Within ML-r²SCAN, a neutral Mg vacancy in Mg4Si3N2O15 (space group P-3m1) (Mg-rich) is found to have a formation energy E_f of 9.81 eV.
A neutral vacant Y site (Va_{Y}) in yttrium mononitride (space group Fm-3m, cubic) (Y-rich regime) was studied in ML-r2SCAN+rVV10, where its formation energy E_f equals 9.24 eV.
Within ML-r²SCAN, Pt4Sr3Si2 (space group C2/m, monoclinic) is found to have a compression modulus of 80 GPa.
The (100) surface of CaCo3C (space group Pm-3m) was studied in ML-r²SCAN, where its E_ad of O using r²SCAN equals -1.99 eV.
Within ML-r²SCAN, the (105) surface of TaRh2Pd (space group I4/mmm) is found to have a γ_surf of 2.52 J/m².
The (112) face of PtFeSi2 (space group Pmc2_1, orthorhombic) was studied in ML-r²SCAN, where its electron work function equals 4.80 eV.
Within ML-r²SCAN, Au3Sb deposited on a-HfSiO4, with 7 interfacial O atoms per nm² (remark: a learned potential made the glass) is found to have an unrelaxed interfacial separation energy per unit area of 1.79 J/m².
Within ML-r2SCAN+rVV10, the (21-30) face of Bi2PtY6 (space group P-62m, hexagonal) is found to have a γ_surf of 1.09 J/m².
Within ML-RPBE, the (01-12) surface of Sc3Rh2Se (space group P-3m1) is found to have a ΔE_H (RPBE) of -0.65 eV.
Pm-3m SrTiO3(100) on F-43m InSb(100), fit 2 was studied in ML-r2SCAN+rVV10 with HSE06 band edges, where its valence band offset (SrTiO3 relative to InSb) equals -3.08 eV.
an a-Hf0.7Nb0.3O1.56As0.39/4H-SiC stack was studied in ML-r2SCAN with hybrid band edges (remark: a learned potential made the glass; this method failed a lab check), where its electron tunneling barrier equals -0.10 eV.
The (210) surface of SrZnSe2 (space group Pnma) was studied in ML-r2SCAN+rVV10, where its valence band maximum below the vacuum level equals 5.15 eV.
cubic Si(110) covered by cubic TbAs(100) was studied in ML-r2SCAN+rVV10 (remark: this method failed a lab check), where its interface separation energy equals 1.27 J/m².
Within an ML model of a dielectric-dependent hybrid+SOC, β-Al0.75In0.5Ga0.75O3/β-AlIn0.25Ga0.75O3 on β-Al0.75Ga1.25O3(−201) (remark: this method failed a lab check) is found to have a conduction band offset (β-AlIn0.25Ga0.75O3 relative to β-Al0.75In0.5Ga0.75O3) of 0.49 eV.
Within ML-r2SCAN+rVV10, a neutral vacant S site (Va_{S}) in Sn2Mg3S5 (space group P1, triclinic) (S-rich regime) is found to have a formation energy E_f of 3.04 eV.
Within ML-r2SCAN+rVV10, the (0001) surface of ScSnCl (space group P-3m1) is found to have a γ_surf of 0.11 J/m².